A fitted model's guesses for known or invented materials (not first-principles results).

We ran ML-r2SCAN on Ge2Pd3Sc2 (space group C2/m) and found that its Im ε_inter at ħω = 0.75 eV is 36.6.